Estimates, from a fitted model

# ML-estimated formation enthalpy [eV per atom]
Zn2Au, -0.21
Zn0.45Hg0.55S, -0.56
Li5Te3, -1.11
Cd1 Ge1, 0.07
TaI5, -0.47
FeCl, -0.83
Mn1 Sc1, -0.16
GaNi2, -0.36
Ag7 S6 Sb1, -0.16
Ag1 Br1 H2 O1, -0.75
Zn0.31Pt1.69, -0.18
Rh16 S2 Se9 Ta2, -0.43
Bi3 Na1 O5, -1.35
C1 Lu2 O5, -3.10
samarium(III) oxyiodide, -2.99
As4 Ce2 Mn1, -1.11
Ge4 Ni1, -0.11
H3CCl3O, -0.60
Ge1 O2 Rh1, -1.34
lutetium monosilicide, -0.86
Br14 Pt3 Rb6 Tl2, -1.24
AuI3, -0.06
B1 Cl6 H13 Ni3 O8, -1.17
Bi2S6O21, -1.36
Ca1 Cl2 O6, -0.84
caesium cadmium triiodide (#194), -1.18
Ga1 Rh2 V1, -0.54
Nb4.77Se0.5Te3.5, -0.49
Cu1 Mg3 Mn1 S11 Zn6, -1.17
Sb1 Si3, 0.04
C2 Ce1 O9 Pb3, -1.89
Al1 K3 Sb2, -0.54